About these data: all values are estimated by a machine-learned model of the named method and are neither calculated nor measured. Some random noise has been added.

The surrogate HSE06 data give the trapping energy (energy released when the neutral cluster binds one more neutral interstitial) for one F atom in an interstitial position trapped by the MgV complex in germanium as 2.2 eV.
In surrogate r2SCAN, the dopant segregation energy (positive if the dopant prefers the semiconductor interior to every interface site) associated with a single N interstitial at the buried interface of Ir-covered Si(111) (remark: an idealized interface) is -1.43 eV.
In the case of the Se_C substitutional defect directly beside Te on the C sublattice in SiC (F-43m), the defect binding energy (pair and separate parts all uncharged, positive means bound) from surrogate HSE06 is 0.03 eV.
Q: What is the surrogate r2SCAN segregation energy per dopant atom for In on the Si sublattice at the interface of Zr5Ge3 (Mn5Si3 type) on Si(110) (remark: an idealized interface)? A: about -1.3 eV.
Going by surrogate r2SCAN+rVV10, the work of separation (relaxed separated slabs minus the joined interface, per unit area, with the impurity on its preferred side) for Cr(110) in contact with N-ended Ti3AlN(001) (antiperovskite structure) across an interface containing 0.19 ML of Cr (remark: this method has passed no lab check, and failed one on pairs that react) should be about 3.04 J/m².
In the case of a single W interstitial placed at the Pt2Sn3-on-Si(001) interface (remark: an idealized interface), the segregation energy per dopant atom from surrogate r2SCAN is about -2.3 eV.
For the relaxed adhesion energy (work per area to split the interface, minimized over which surface keeps the impurity) of the interface between V(110) and LaInO3(100) (orthorhombic perovskite structure) containing P at 3/4 monolayer coverage (remark: this method failed a lab check: a work of adhesion's change between two substrates), surrogate r2SCAN+rVV10 yields 1.25 J/m².
Question: For the nearest-neighbour pair of W at an interstitial site and Au at an interstitial site in silicon, what is the pair binding strength (energy by which the neutral pair lies below its separate neutral constituents) in surrogate HSE06? Answer: about 0.6 eV.
